Neural-network predictions for materials that may not exist (not first-principles results)

P63/mcm Hf5Ge3(10-10) on I4/mmm Sr2TiO4(001) / ML-r2SCAN+rVV10 (remark: this method failed a lab check) / ideal work of separation (W_sep): 1.9 J m-2
NbP(103) on BiInO₃(100) / ML-r2SCAN+rVV10 (remark: this method failed a lab check) / ideal work of separation (W_sep): 1.7 J m-2
MgAl₂O₄(111) on Ba₂BiSbO₆(0001) / ML-r2SCAN+rVV10 (remark: this method failed a lab check) / ideal work of separation (W_sep): 2.9 J m-2
hexagonal BN(0001) on BaF₂(111), fit 2 / ML-r2SCAN+rVV10 (remark: this method failed a lab check) / ideal work of separation (W_sep): 0.3 J m-2
CaSe(100) on BaCeO₃(010), fit 2 / ML-r2SCAN+rVV10 (remark: this method failed a lab check) / ideal work of separation (W_sep): 1.1 J m-2
CdF₂(111) on MgF₂(100) / ML-r2SCAN+rVV10 (remark: this method failed a lab check) / ideal work of separation (W_sep): 1.0 J m-2
Ag(110) on Y₂O₃(110) / ML-r2SCAN+rVV10 (remark: this method failed a lab check) / ideal work of separation (W_sep): 1.0 J m-2
ZnGeO₃(0001) on ScAl₃N₄(010) [wurtzite (11-20)] / ML-r2SCAN+rVV10 (remark: this method failed a lab check) / ideal work of separation (W_sep): 1.8 J m-2
Ni₃Se₂(101̄1) on ZnAl₂O₄(110) / ML-r2SCAN+rVV10 (remark: this method failed a lab check) / ideal work of separation (W_sep): 0.8 J m-2
Fd-3m Pd13Te3(110) on Fm-3m TiC(100) / ML-r2SCAN+rVV10 (remark: this method failed a lab check) / ideal work of separation (W_sep): 2.5 J m-2
InAs(110) on Cu₂ZnSiS₄(010) / ML-r2SCAN+rVV10 (remark: this method failed a lab check) / ideal work of separation (W_sep): 0.4 J m-2
MgCl₂(0001) on BaAl₂O₄(0001) / ML-r2SCAN+rVV10 (remark: this method failed a lab check) / ideal work of separation (W_sep): 0.2 J m-2
CaZn₂P₂(0001) on Lu₂WO₆(001) / ML-r2SCAN+rVV10 (remark: this method failed a lab check) / ideal work of separation (W_sep): 1.1 J m-2
NdMg₂(111) on Ti₅Al₂C₃(0001) / ML-r2SCAN+rVV10 (remark: this method failed a lab check) / ideal work of separation (W_sep): 2.7 J m-2
Ca(111) on AlN(101̄0) / ML-r2SCAN+rVV10 (remark: this method failed a lab check) / ideal work of separation (W_sep): 1.8 J m-2
Pm-3n Nb3Ge(100) on P4/nmm WO3(001) / ML-r2SCAN+rVV10 (remark: this method failed a lab check) / ideal work of separation (W_sep): 2.7 J m-2